According to ML-r²SCAN with HSE06's shift, 65ZrO₂·27.4La₂O₃·7.6BaO glass (remark: a learned potential made the glass; this method failed a lab check) has a predicted Tauc gap of 5.20 eV. At the ML-r2SCAN level, a-Al2O3 covered by Au3Al (remark: a learned potential made the glass; this method failed a lab check) shows an effective work function of 4.35 eV. According to ML-r2SCAN, cubic strontium zinc ruthenium oxide SrZnRu2O6 in Im-3 has an energy of formation of -1.60 eV per atom. According to ML-RPBE, the (110) cubic Zr-Pt-Mg compound ZrPtMg surface in F-43m has an adsorption energy of H by RPBE of -0.67 eV.